According to ML-r2SCAN with HSE06 band edges, the $\mathrm{Li_{Sr}}$ defect in orthorhombic SrSO$_{4}$ in Pnma (remark: further charges may be stable) has a (-/0) defect level above the top of the valence band of 1.58 eV. At the ML-HSE06 level, N on O's site in CaMoO4 in I41/a (remark: further charges may be stable) shows a (-/0) defect level above the top of the valence band of 2.25 eV. According to ML-HSE06, the $\mathrm{Fe_{Mo}}$ defect in tetragonal Tl$_{2}$MoO$_{6}$ in P4$_{2}$/mnm (remark: further charges may be stable) has a (-/0) defect level above the top of the valence band of 0.53 eV. According to ML-HSE06, the $\mathrm{Fe_{Si}}$ defect in tetragonal Ba$_{2}$MgSi$_{2}$O$_{7}$ in P$\bar{4}$2$_{1}$m (remark: further charges may be stable) has a (-/0) defect level above the top of the valence band of 2.29 eV. At the ML-HSE06 level, the $\mathrm{Te_{Cl}}$ defect in tetragonal Ca$_{2}$Sn$_{2}$O$_{5}$Cl$_{2}$ in I4/mmm (remark: further charges may be stable) shows a (-/0) defect level above the top of the valence band of 2.32 eV. According to ML-DD-RSH-CAM, the $\mathrm{V_{Te}}$ defect in rhombohedral MgBaTeSe in R3m (remark: further charges may be stable) has a (-/0) defect level above the top of the valence band of 2.90 eV. At the ML-HSE06 level, the $\mathrm{Pb_{As}}$ defect in monoclinic ordered CdGeAs$_{0.5}$P$_{1.5}$ in C2 (remark: further charges may be stable) shows a (-/0) defect level above the top of the valence band of 0.48 eV. At the ML-r2SCAN with HSE06 band edges level, O on P's site in PdP2 in C2/c (remark: further charges may be stable) shows a (-/0) defect level above the top of the valence band of 0.86 eV. According to ML-HSE06, the $\mathrm{Sb_{Te}}$ defect in monoclinic Nb$_{2}$SiTe$_{4}$ in P2$_{1}$/c (remark: further charges may be stable) has a (-/0) defect level above the top of the valence band of 0.06 eV. According to ML-DD-RSH-CAM, the $\mathrm{N_{Se}}$ defect in monoclinic ordered CuAlTe$_{0.5}$Se$_{1.5}$ in C2 (remark: further charges may be stable) has a (-/0) defect level above the top of the valence band of 0.42 eV. At the ML-HSE06 level, C vacancy in C5H4 in P1 (remark: further charges may be stable) shows a (-/0) defect level above the top of the valence band of 3.20 eV. At the ML-HSE06 level, the $\mathrm{Vac_{V}}$ defect in monoclinic Ba$_{2}$V$_{2}$O$_{7}$ in C2/m (remark: further charges may be stable) shows a (-/0) defect level above the top of the valence band of 2.73 eV. According to ML-DD-RSH-CAM, N on Se's site in Ba2GeTe2Se2 in P21/m (remark: further charges may be stable) has a (-/0) defect level above the top of the valence band of 0.70 eV. According to ML-DD-RSH-CAM, Mg on Al's site in Ga3AlO6 in R-3 (remark: further charges may be stable) has a (-/0) defect level above the top of the valence band of 1.92 eV. According to ML-HSE06, a boron substitutional on copper in YCu3O3 in Pnna, No. 52 (remark: further charges may be stable) has a (-/0) defect level above the top of the valence band of 2.15 eV. At the ML-r2SCAN with HSE06 band edges level, the $\mathrm{N_{S}}$ defect in tetragonal SrS$_{3}$ in P$\bar{4}$2$_{1}$m (remark: further charges may be stable) shows a (-/0) defect level above the top of the valence band of 1.70 eV. According to ML-r2SCAN with HSE06 band edges, N on O's site in Mg2(BO3)F in Pnma (remark: further charges may be stable) has a (-/0) defect level above the top of the valence band of 3.02 eV. According to ML-HSE06, Pd on Ca's site in CaZn3O4 in Cm (remark: further charges may be stable) has a (-/0) defect level above the top of the valence band of 2.52 eV. According to ML-HSE06, N on O's site in AgAlSn2O6 in P63cm (remark: further charges may be stable) has a (-/0) defect level above the top of the valence band of 1.27 eV. According to ML-HSE06, the $\mathrm{In_{Sn}}$ defect in tetragonal Zn$_{2}$SnSe$_{4}$ in I$\bar{4}$ (remark: further charges may be stable) has a (-/0) defect level above the top of the valence band of 0.13 eV. At the ML-r2SCAN with HSE06 band edges level, the $\mathrm{As_{V}}$ defect in monoclinic Sr$_{2}$V$_{2}$O$_{7}$ in C2/m (remark: further charges may be stable) shows a (-/0) defect level above the top of the valence band of 4.33 eV. According to ML-r2SCAN+rVV10 with HSE06 band edges, the $\mathrm{Te_{Cl}}$ defect in monoclinic Cd$_{2}$AsCl$_{2}$ in P2$_{1}$/c (remark: further charges may be stable) has a (-/0) defect level above the top of the valence band of 0.15 eV. At the ML-r2SCAN with HSE06 band edges level, the $\mathrm{V_{O}}$ defect in monoclinic Sr$_{3}$RuO$_{5}$ in P2$_{1}$ (remark: further charges may be stable) shows a (-/0) defect level above the top of the valence band of 1.59 eV. According to ML-r2SCAN with HSE06 band edges, Fe on Zr's site in Bi6ZrO8(AsO4)2 in C2 (remark: further charges may be stable) has a (-/0) defect level above the top of the valence band of 1.26 eV.